Estimates, from a fitted model

Columns: ML-estimated formation enthalpy [eV/atom]; ML-estimated thermal conductivity [W/(m K)]; ML-estimated hardness [GPa]; ML-estimated modulus of elasticity [GPa]; ML-estimated atomic volume [Å³]
cubic selenium(VI) fluoride [Im-3m] -1.6, 1.47, 0.91, 9.8, 15.2
Sr4Ti2PtO10 -2.9, 1.74, 7.8, 167, 13.0
intermetallic Al2Pd -0.65, 100, 5.1, 115, 16.7
RbBH2N2 -0.66, 2.08, 2.63, 38.7, 12.6
Y8O -0.78, 4.74, 1.33, 72, 29
Ag3As 0.03, 20.9, 1.52, 65, 17.7
rubidium dibromoiodate -1.1, 0.500, 0.405, 12.3, 38
Rb3NdCo3Cl15 (rubidium neodymium cobalt chloride) -1.6, 0.87, 1.11, 19.9, 28
intermetallic TaSr3 0.18, 5.5, 0.73, 20.4, 44
PMo2 -0.45, 15.9, 11.1, 296, 14.1
intermetallic Co2MgAl -0.25, 71, 6.3, 215, 12.8
Zr6Si2Ni -0.69, 13.7, 9.9, 177, 19.3
intermetallic Al13Ag -0.05, 98, 2.13, 96, 16.9
CsZr0.9W1.1O6 (cesium zirconium tungsten oxide) -2.8, 1.91, 5.4, 112, 16.6
RbCd3FeI10 (rubidium cadmium iron iodide) -0.75, 0.473, 0.81, 18.2, 39
Al6O5 (aluminum oxide) -2.6, 9.5, 10.5, 216, 11.0